B$_7$AsP$_6$ in P3m1, H in an interstitial position (H$_{i}$) by an ML model of the study of a defect (r²SCAN, against HSE06's band edges) (remark: further charges may be stable) => defect formation energy for a midgap Fermi level, minimized over the allowed atomic chemical potentials 3.16 eV